Approximate values from a learned model:

Ba3Sr3Ag2Zn (Amm2) | ML-r2SCAN | estimated E_g: 0.0 eV
Al0.25Ga0.75As–Si0.0625As0.9375 heterointerface on a (001) GaAs substrate | ML-HSE06 with spin–orbit coupling (remark: this method failed a lab check) | band offset VBM(first layer) − VBM(second layer): 0.3 eV
MnTe6PdAu3F11 (P4mm, No. 99) | ML-r²SCAN+rVV10 | incompressibility: 43 GPa
Ca3Si8P14 (P21/c) | ML-r2SCAN | high-frequency dielectric constant ε_∞ (r2SCAN): 10
Ba7Hf(BO3)6 (R-3), (11-20) surface, from the bulk band edges | ML-r2SCAN | ionization energy: 3.9 eV
InAs–Hg0.0625Zn0.9375Se0.875Te0.125 heterointerface on a (001) GaAs substrate | ML-HSE06 with spin–orbit coupling (remark: this method failed a lab check) | band offset VBM(first layer) − VBM(second layer): 0.9 eV
Ba2Fe3O8 (P-1, No. 2) | ML-r²SCAN+U and HSE06 | static ε_r: 17
InSb(111)A/CuScS2(11-20) | ML-r²SCAN+rVV10 (remark: this method failed a lab check) | ideal work of separation: 0.6 J/m²
Ti2Ni12SbP6 (P-3m1) | ML-HSE06 | estimated E_g: 0.0 eV
FrPaO3 (Fd-3m, No. 227), aluminum at the francium position | ML-HSE06 (remark: further charges may be stable) | transition level ε(1-/0) measured from the VBM: 4.0 eV
Hg0.1875Cd0.8125S–Al0.5625Ga0.4375As0.625Sb0.375 heterointerface on a (110) InP substrate | ML-HSE06 with spin–orbit coupling (remark: this method failed a lab check) | band offset VBM(first layer) − VBM(second layer): -1.4 eV
a-Ga13Ge11Te53S23 | ML-r²SCAN+D3 (remark: a learned potential made the glass) | formation energy E_f: -0.2 eV per atom
Sr6Bi2Ga4O15 (C2, No. 5), bismuth on the gallium site | ML-r²SCAN with HSE06 band edges (remark: further charges may be stable) | transition level ε(0/1+) measured from the VBM: 1.5 eV
CsMgO2 (P21/m) | ML-r2SCAN | incompressibility: 44 GPa
ScH2/Si(111) Schottky junction | ML-r²SCAN with HSE06 band edges (remark: this method failed a lab check) | n-type Schottky barrier height: 0.2 eV
Tl(0001)/CaSnO3(001) interface | ML-r²SCAN+rVV10 with HSE06 band edges | n-type Schottky barrier height: 0.7 eV
Sr2Ge2Se5 (P21/c), Sb on Se's site | ML-r²SCAN+rVV10 with HSE06 band edges (remark: further charges may be stable) | transition level ε(0/1+) measured from the VBM: 0.9 eV
Tl3CoV4O16 (P2/m) | ML-HSE06, on the structure from r²SCAN+U | high-frequency dielectric constant ε_∞: 4.7
La2ScAl2 (P4/mbm) | ML-r2SCAN | estimated E_g: 0.0 eV
MgS0.5625Se0.4375/In0.5625Ga0.4375As0.5625Sb0.4375 on GaSb(001) | ML-HSE06 with spin–orbit coupling (remark: this method failed a lab check) | band offset VBM(first layer) − VBM(second layer): -2.1 eV
(01-13) Na2LaNdSn2Se6 surface (P3m1, No. 156) | ML-r²SCAN+rVV10 | specific surface energy: 0.5 J/m²
amorphous Hf69Al26Ti5 oxide | ML-r2SCAN (remark: a learned potential made the glass) | static dielectric constant: 17
fcc elemental silver, dilute Cr solute | ML-r2SCAN | dissolution energy from the elemental solute: 0.7 eV
Co3Ir5 (Ibam) | ML-r2SCAN | estimated E_g: 0.0 eV